Machine-learning estimates, not calculations

{"compound": "LaRh2(110) on top of NiGe(101)", "method": "ML-r2SCAN+rVV10", "work of separation [J/m²]": 3.48}
{"compound": "MgB7(011) on top of SrBi2O4(100)", "method": "ML-r2SCAN+rVV10", "work of separation [J/m²]": 0.87}
{"compound": "Ir(100) on top of Nb3Au(110)", "method": "ML-r2SCAN+rVV10", "work of separation [J/m²]": 6.17}
{"compound": "MoB2(10-14) on top of Co2Si(001)", "method": "ML-r2SCAN+rVV10", "work of separation [J/m²]": 4}
{"compound": "Ir3Si(101) on top of TiO2(110) [P4_2/mnm]", "method": "ML-r2SCAN+rVV10", "remark": "this method failed a lab check: work of separation", "work of separation [J/m²]": 1.09}
{"compound": "CoSi(110)–Os(0001) interface", "method": "ML-r2SCAN+rVV10", "remark": "this method has passed no lab check, and failed one on pairs that react", "work of separation [J/m²]": 4.26}
{"compound": "Fm-3m YH2(111) on Pm-3m KHgF3(100)", "method": "ML-r2SCAN+rVV10", "remark": "this method failed a lab check: work of separation", "work of separation [J/m²]": 4.81}
{"compound": "Ir2Si(001) on top of CoSi2(111)", "method": "ML-r2SCAN+rVV10", "work of separation [J/m²]": 3.51}
{"compound": "ZrRu(110) on top of Mg2GeO4(110)", "method": "ML-r2SCAN+rVV10", "remark": "this method failed a lab check: work of separation", "work of separation [J/m²]": 2.96}
{"compound": "V3B2(100) on top of Zn2PN3(100)", "method": "ML-r2SCAN+rVV10", "remark": "this method failed a lab check: work of separation", "work of separation [J/m²]": 2.83}
{"compound": "NbRu(101) on top of BaHI(001)", "method": "ML-r2SCAN+rVV10", "remark": "this method failed a lab check: work of separation", "work of separation [J/m²]": 0.83}
{"compound": "Pd3S(110) on top of LaCuO3(10-14)", "method": "ML-r2SCAN+rVV10", "work of separation [J/m²]": 1.61}
{"compound": "LiGa(100) on top of V2AlC(0001)", "method": "ML-r2SCAN+rVV10", "work of separation [J/m²]": 2.85}
{"compound": "R-3m Y2C(10-14) on F-43m ErNiSb(110)", "method": "ML-r2SCAN+rVV10", "remark": "this method failed a lab check: work of separation", "work of separation [J/m²]": 1.94}
{"compound": "Ir2Si(100) on top of Cu3Al(001)", "method": "ML-r2SCAN+rVV10", "work of separation [J/m²]": 3.92}
{"compound": "Pd2Ge(10-10) on top of SnTe(110)", "method": "ML-r2SCAN+rVV10", "remark": "this method failed a lab check: work of separation", "work of separation [J/m²]": 1.49}